Approximate values from a learned model (not first-principles results):

Within ML-r2SCAN+rVV10, C8H8Br2FeN4 (space group I4122) (remark: without LO-TO splitting) is found to have a highest phonon wavenumber at q = 0 (without LO–TO splitting) of 3317 cm^-1.
CsGdTi3Se2O14 (space group I-4m2) was studied in ML-r2SCAN meta-GGA (remark: without LO-TO splitting), where its highest phonon wavenumber at q = 0 (without LO–TO splitting) equals 925 cm^-1.
EuAl3GaF15 (space group P212121) was studied in ML-r2SCAN meta-GGA (remark: without LO-TO splitting), where its highest phonon wavenumber at q = 0 (without LO–TO splitting) equals 733 cm^-1.
Within ML-r2SCAN+rVV10, BiCuMo2O8 (space group C2/m) (remark: without LO-TO splitting) is found to have a highest phonon wavenumber at q = 0 (without LO–TO splitting) of 874 cm^-1.
YBFe (space group P4/nmm) was studied in ML-r2SCAN meta-GGA (remark: without LO-TO splitting), where its highest phonon wavenumber at q = 0 (without LO–TO splitting) equals 567 cm^-1.
Within ML-r2SCAN meta-GGA, Zr2Ni2InSb (space group Pm) (remark: without LO-TO splitting) is found to have a highest phonon wavenumber at q = 0 (without LO–TO splitting) of 238 cm^-1.
Within ML-r2SCAN meta-GGA, Bi2BaO4 (space group C2/m) (remark: without LO-TO splitting) is found to have a highest phonon wavenumber at q = 0 (without LO–TO splitting) of 624 cm^-1.
VSb(SeO3)4 (space group P21/c) was studied in ML-r2SCAN meta-GGA (remark: without LO-TO splitting), where its highest phonon wavenumber at q = 0 (without LO–TO splitting) equals 912 cm^-1.
Ca2Y2O2Se3 (space group C2/m) was studied in ML-r2SCAN meta-GGA (remark: without LO-TO splitting), where its highest phonon wavenumber at q = 0 (without LO–TO splitting) equals 545 cm^-1.
Within ML-r2SCAN meta-GGA, TaCuTeRuSe6O (space group P2/m) (remark: without LO-TO splitting) is found to have a highest phonon wavenumber at q = 0 (without LO–TO splitting) of 564 cm^-1.
Within ML-HSE06 hybrid DFT, MgIrO3 (space group C2/c) (remark: without LO-TO splitting) is found to have a highest phonon wavenumber at q = 0 (without LO–TO splitting) of 712 cm^-1.
Within ML-r2SCAN meta-GGA, ZnGa4Sb4Te (space group R3m) (remark: without LO-TO splitting) is found to have a highest phonon wavenumber at q = 0 (without LO–TO splitting) of 239 cm^-1.
SrF4 (space group P21/m) was studied in ML-r2SCAN meta-GGA (remark: without LO-TO splitting), where its highest phonon wavenumber at q = 0 (without LO–TO splitting) equals 563 cm^-1.
Within ML-r2SCAN meta-GGA, Hf5Cr5Ga4Si2C4 (space group P4/mmm) (remark: without LO-TO splitting) is found to have a highest phonon wavenumber at q = 0 (without LO–TO splitting) of 733 cm^-1.
LaVTeSeO8 (space group Cmc21) was studied in ML-r2SCAN+U (remark: without LO-TO splitting), where its highest phonon wavenumber at q = 0 (without LO–TO splitting) equals 928 cm^-1.
Within ML-r2SCAN+U, Mn5(AsO4)3Cl (space group P63/m) (remark: without LO-TO splitting) is found to have a highest phonon wavenumber at q = 0 (without LO–TO splitting) of 902 cm^-1.